# Values estimated by a neural network for possibly hypothetical materials (not simulated directly)

We ran ML-r2SCAN+rVV10 on trigonal YGdRb2Se4 (P-3m1) and found that its conduction-band effective mass parallel to the ab plane is 0.6 m_e.

We ran ML-DFT (r2SCAN) on tetragonal AlHg2CuS4 (I-4) and found that its conduction-band effective mass parallel to the ab plane is 0.11 m_e.

When hexagonal Al6Rh5O15F3 (P6_3/m) is calculated with ML-DFT (r2SCAN), the conduction-band effective mass parallel to the ab plane is 5 m_e.

We ran ML-DFT (r2SCAN) on trigonal Pu2CeO6 (P-3m1) and found that its conduction-band effective mass parallel to the ab plane is 6 m_e.

We ran ML-r2SCAN+rVV10 on rhombohedral ordered MgS0.25Se0.75 (R3m) and found that its conduction-band effective mass parallel to the ab plane is 0.23 m_e.

When Ac2TeAs2N6 (R-3m) is calculated with ML-DFT (r2SCAN), the conduction-band effective mass parallel to the ab plane is 0.5 m_e.

We ran ML-r2SCAN+rVV10 on Ca3LaAs3 (R3c) and found that its conduction-band effective mass parallel to the ab plane is 1.5 m_e.

When rhombohedral NiCdNa2F6 (R3) is calculated with ML-r2SCAN+U, the conduction-band effective mass parallel to the ab plane is 0.6 m_e.

We ran ML-r2SCAN+U on tetragonal MoScNiO6 (P4_2nm) and found that its conduction-band effective mass parallel to the ab plane is 7 m_e.

We ran ML-DFT (r2SCAN) on rhombohedral BiAgVGdO6 (R3c) and found that its conduction-band effective mass parallel to the ab plane is 1.7 m_e.

When tetragonal NaAg3S2 (I4_1/a) is calculated with ML-DFT (r2SCAN), the conduction-band effective mass parallel to the ab plane is 0.3 m_e.

We ran ML-DFT (r2SCAN) on Sn3Si (P-4m2) and found that its conduction-band effective mass parallel to the ab plane is 0.06 m_e.

We ran ML-r2SCAN+rVV10 on tetragonal Ga2MgTe4 (I-42m) and found that its conduction-band effective mass parallel to the ab plane is 0.18 m_e.

We ran ML-DFT (r2SCAN) on rhombohedral rubidium iodate (RbIO3) (R3m) and found that its conduction-band effective mass parallel to the ab plane is 0.5 m_e.

We ran ML-r2SCAN+U on rhombohedral Pr3GaMn2O8 (R-3m) and found that its conduction-band effective mass parallel to the ab plane is 0.5 m_e.

We ran ML-r2SCAN+rVV10 on tetragonal TcC8H16S4Br (I4) and found that its conduction-band effective mass parallel to the ab plane is 10 m_e.